trigonal Cu12 Pt3 Y8 Zn1 (space group P31m) was studied in ML-r2SCAN, where its C33 equals 136 GPa.
Ta4Cr2Co2C3S3 (space group Amm2) was studied in ML-r2SCAN, where its C33 equals 267 GPa.
Within ML-r2SCAN, tetragonal Pd1 Ru1 Sc1 Si2 (space group I-4m2) is found to have a C33 of 291 GPa.
tetragonal Al2 Mn1 (space group P4/mmm) was studied in ML-r2SCAN, where its C33 equals 212 GPa.
LiSc2Ti2Zn4 (space group P4/mmm) was studied in ML-r2SCAN, where its C33 equals 109 GPa.
orthorhombic Cs1 Na3 O2 (space group Pnma) was studied in ML-r2SCAN, where its C33 equals 62 GPa.
Within ML-r2SCAN, SrB2S4 (space group Cc) is found to have a C33 of 76 GPa.
monoclinic Al2 Ba2 Gd1 Rh1 Y1 (space group C2) was studied in ML-r2SCAN+rVV10, where its C33 equals 49 GPa.